Estimated by a model fitted to DFT

Task: estimate the ML-HSE06 result for the C_F-Be_i pair in alpha-CaF2.
Answer: equilibrium binding energy at mid-gap 2.89 eV

Q: What does ML-HSE06 give for S replacing a Ge atom beside P in place of one Ge atom in Ge-I (remark: shallow levels aren't counted)?
A: The ε(+1/-1) referenced to the valence band edge is 0.74 eV.

Task: estimate the ML-HSE06 result for interstitial Ni beside Sb on the Si site in 4H-SiC.
Answer: binding energy (positive if they attract) (Sb_Si(+1) + Ni_i(+1) → Sb_Si–Ni_i(+2)) -0.5 eV

Q: What does ML-estimated r2SCAN give for interstitial In atoms [+1] in HfO2 [Pca21] (polar orthorhombic)?
A: The migration barrier is 1.67 eV.